According to ML-r²SCAN+rVV10 with HSE06 band edges, a film of Sr(001) on K2NiF4-structured Sr<sub>2</sub>TiO<sub>4</sub>(001) has an n-type Schottky barrier of -0.2 eV.
According to ML-r²SCAN+rVV10 with HSE06 band edges, a film of Pb(111) on Hf-terminated orthorhombic perovskite-structured SrHfO<sub>3</sub>(101) has an n-type Schottky barrier of 2.6 eV.
According to ML-r²SCAN+rVV10 with HSE06 band edges, Ir(111) on GaN(10−10) (wurtzite structure) has an n-type Schottky barrier of 1.7 eV.
According to ML-r²SCAN+rVV10 with HSE06 band edges, a film of Rh(111) on wolframite-structured ZnWO<sub>4</sub>(010) has an n-type Schottky barrier of 0.8 eV.